All values below are estimates from a machine-learned model of what the named method would give, not calculations or measurements. Some random noise has been added.

In the ML-estimated hybrid DFT (HSE06) description of H replacing As neighboring vanadium replacing Ga in zinc-blende gallium arsenide, the binding energy of the complex for neutral defects (positive means attraction) is 1.6 eV.
According to ML-estimated hybrid DFT (HSE06), the binding energy (positive if they attract) (between neutral defects) for interstitial N next to interstitial Zn in HfZrO4 (Pc, an ordered alloy) equals about 4.4 eV.
Result for Mn substituting for Sn paired with Sr substituting for Sn in tetragonal SnO, ML-estimated hybrid DFT (HSE06) level, binding energy of the complex (positive = bound) for neutral defects: 0.35 eV.
The ML-estimated hybrid DFT (HSE06) prediction for the pair binding energy (energy of the isolated neutral defects minus that of the neutral pair) of the 1NN complex of an extra Fe atom on the monolayer with a single Cr atom replacing Mo in ML MoSe2 is 1.6 eV.
Going by ML-estimated hybrid DFT (HSE06), the complex binding energy (energy cost of separating the pair) for neutral defects for the Sr_Al–Au_i center in rhombohedral LaAlO3 should be 1.9 eV.
Note on a complex of a substitutional Ga impurity at the Zn site and a Pd interstitial defect in cubic TeZn: binding energy (positive if they attract) (between neutral defects) with ML-estimated hybrid DFT (HSE06) is 0.7 eV.
For interstitial platinum adjacent to a lithium atom occupying a zirconium lattice site (Ptᵢ–Li_Zr) in baddeleyite (ZrO₂), the binding energy of the complex for neutral defects (positive if bound) at the ML-estimated hybrid DFT (HSE06) level of theory is about 6.4 eV.
ML-estimated hybrid DFT (HSE06) binding energy of the complex (neutral defects, positive if bound) for Re on Si's site next to Sb on N's site in beta-Si3N4 (P63/m): 2.45 eV.
The ML-estimated hybrid DFT (HSE06) value of the association energy (energy released on pairing) for neutral defects for the (N_O + Sb_Ga) complex in beta-gallium(III) oxide is 3.61 eV.
Entry for the W adatom and Sn occupying one W site on neighbouring sites in ML WS2: ML-estimated hybrid DFT (HSE06) pair binding strength (energy by which the neutral pair lies below its separate neutral constituents) = 5.80 eV.
According to ML-estimated hybrid DFT (HSE06), the pairing energy for neutral defects (energy released on pairing) for a nearest-neighbor Cl_O–Pt_i pair in bromellite (beryllium monoxide) equals 0.6 eV.
Note that the ML-estimated hybrid DFT (HSE06) binding energy of the complex for neutral defects (positive if bound) for a complex of Ti-site Be and the Cr interstitial in rutile titanium dioxide (P42/mnm) is 5.6 eV.
Modelling interstitial C next to interstitial Ta in BN (F-43m) with ML-estimated hybrid DFT (HSE06), one finds that the complex binding energy for neutral defects (positive if bound) is 3.33 eV.
At the ML-estimated hybrid DFT (HSE06) level, the binding energy of the complex (> 0 is attractive) for neutral pair from neutral constituents for an interstitial Sc atom adjacent to an interstitial Hf atom in 2H-tungsten(IV) sulfide is 0.3 eV.
For a Mg atom occupying a Sr lattice site adjacent to the Hf interstitial in antiferrodistortive strontium titanium trioxide, the binding energy (positive if they attract) (between neutral defects) at the ML-estimated hybrid DFT (HSE06) level of theory is 2.56 eV.
Density functional theory with ML-estimated hybrid DFT (HSE06) puts the association energy for neutral defects (positive if bound) for the selenium-nickel pair (Se_Sb–Ni_i) in zincblende GaSb (F-43m, No. 216) at about -0.1 eV.
In this work, the binding energy E$_{b}$ (positive = bound) for neutral defects for Co on Ce's site next to Y on Ce's site in ceria (CeO2) at the ML-estimated hybrid DFT (HSE06) level is 0.6 eV.
The ML-estimated hybrid DFT (HSE06) value of the binding energy (positive if they attract) (between neutral defects) for the selenium–antimony complex (SeO–SbO) in alpha-quartz SiO2 is -0.02 eV.
